| Crystal | Symmetry | Functional | Result |
|---|---|---|---|
| triclinic Ga2Au5F21 (gallium gold fluoride) | P-1 | ML-r2SCAN meta-GGA | mh* 16 m_e |
| orthorhombic germanium(II) selenide | Imm2 | ML-r2SCAN+rVV10 | mh* 0.4 m_e |
| C10H5ICl2O2 | P21 | ML-r2SCAN+rVV10 | mh* 6 m_e |
| NdNbO4 | P2/c | ML-r2SCAN meta-GGA | mh* 2.2 m_e |
| tetragonal Y4Zr6Ta3N9O12 | P-421m | ML-r2SCAN meta-GGA | mh* 1.0 m_e |
| NiNb2O4(SeO3)2 | P-1 | ML-r2SCAN+U | mh* 5 m_e |
| triclinic C16H16O5S | P-1 | ML-r2SCAN+rVV10 | mh* 10 m_e |
| K2CuBi | Cmcm | ML-r2SCAN+rVV10 | mh* 2.2 m_e |
| monoclinic Ca4ZnO5 (calcium zinc oxide) | C2/m | ML-r2SCAN, averaged at 300 K, over all directions | mean hole effective mass mh* 3.0 m_e |
| GeSiAs2 | P2/m | ML-r2SCAN+rVV10 | mh* 0.5 m_e |
| monoclinic CaFeO2F | C2/m | ML-r2SCAN+U | mh* 6 m_e |
| monoclinic SrLaMnSbO6 | P21 | ML-r2SCAN+U | mh* 3.0 m_e |